Properties predicted by machine learning for known or invented materials (not calculations).

formula	space group	system	theory	result
rhombohedral GeMn2Ni3O8	R3m	-	ML-r2SCAN+U	CB1–CB2 separation within the CBM spin channel 0.22 eV
rhombohedral Cl6CrCsNa2	R3	-	ML-r2SCAN+rVV10 shifted to the HSE06 gap	static index of refraction (electronic only) 1.68
RbSn	I41/acd	-	ML-r2SCAN	predicted dE_g^dir/d ln V 0.14 eV
rhombohedral AtOPaSe	R3m	-	ML-r2SCAN+rVV10	density ρ 8.75 g cm⁻³
triclinic As6GeO24Pb2V3	P1	-	ML-r2SCAN+U	electron density-of-states effective mass 9.8 mₑ
hexagonal AlAu4MgSc2Zn4	P6/mmm	-	ML-r2SCAN	Debye sound velocity vD 2.19 km s⁻¹
trigonal BaBr9Cs3Ge2	P-3m1	-	ML-r2SCAN	r2SCAN band gap without spin-orbit coupling 2.32 eV
Sr2Ag3Mn2	Cmcm	-	ML-r2SCAN	N(EF) 0.493 per eV per atom
Ba2Sc3CoO5	P-3m1	at 300 K	ML-r2SCAN	isochoric volumetric heat capacity 2.28 MJ/(m³ K)
rhombohedral In2Mg3Pt	R-3m	-	ML-r2SCAN	lowest bulk plasmon energy 11.9 eV
orthorhombic CaFr2LiO4	Cmc21	-	ML-r2SCAN+U shifted to the HSE06 gap	birefringence at 589 nm 0.38
Ba2ZrO4	P21/c	-	ML-DD-r2SCANH with spin-orbit coupling	offset of the lowest direct gap above the band gap computed with DD-r²SCANH 0.031 eV
trigonal Cd3I2N	P-3m1	-	ML-r2SCAN+rVV10	cohesive energy of the solid 2.17 eV per atom
orthorhombic Al2Fe3Ni4	Imm2	-	ML-r2SCAN	ε2^inter(1.5 eV) 20.4
tetragonal B12Cd5N12Se5	I4/m	-	ML-r2SCAN	cohesive energy of the solid 5.46 eV per atom
rhombohedral K2BeF4 (potassium tetrafluoroberyllate)	R-3	-	ML-r2SCAN	bulk modulus B 33 GPa